ML-r2SCAN gives Pd2Cu2Zn3 (space group C2/m) a reflectivity at 550 nm of 65.7 %.
ML-r2SCAN predicts that La<sub>2</sub>RhGe<sub>3</sub> (space group R-3m) has a reflectivity at 550 nm of 50.2 %.
ML-r2SCAN gives Ca2ScGe4Sb3 (space group P-4m2) a reflectivity at 550 nm of 55.0 %.
ML-r2SCAN predicts that YTaAs2 (space group P63/mmc) has a reflectivity at 550 nm of 45.7 %.
ML-r2SCAN gives Ir2Pd6As2S3 (space group I4/mmm) a reflectivity at 550 nm of 53.6 %.
ML-r2SCAN gives Ni4Cu (space group R-3m) a reflectivity at 550 nm of 67.6 %.
ML-r2SCAN gives ScGa<sub>3</sub>Rh<sub>4</sub>N (space group P-3m1) a reflectivity at 550 nm of 49.6 %.
ML-r2SCAN predicts that Rh4Mn2Zn3 (space group C2/m) has a reflectivity at 550 nm of 58.7 %.
ML-r2SCAN predicts that TaRh6Cu (space group Ibam) has a reflectivity at 550 nm of 68.9 %.
ML-r2SCAN predicts that ScPd<sub>8</sub>Si<sub>2</sub> (space group C2/m) has a reflectivity at 550 nm of 53.9 %.
ML-r2SCAN predicts that Ti<sub>2</sub>PdSn<sub>2</sub> (space group P6<sub>3</sub>/mmc) has a reflectivity at 550 nm of 47.3 %.
ML-r2SCAN predicts that Y<sub>2</sub>PtSn (space group P2<sub>1</sub>/m) has a reflectivity at 550 nm of 50.9 %.
ML-r2SCAN predicts that Ni<sub>3</sub>Ag<sub>2</sub>As<sub>2</sub> (space group R-3m) has a reflectivity at 550 nm of 49.4 %.
ML-r2SCAN gives Y<sub>3</sub>Ag<sub>4</sub>Zn<sub>4</sub> (space group Immm) a reflectivity at 550 nm of 66.0 %.
ML-r2SCAN predicts that ScMg<sub>2</sub>SnN (space group P4/mmm) has a reflectivity at 550 nm of 45.5 %.
ML-r2SCAN predicts that Ca2Ti5Ag9SnRh (space group P-1) has a reflectivity at 550 nm of 51.6 %.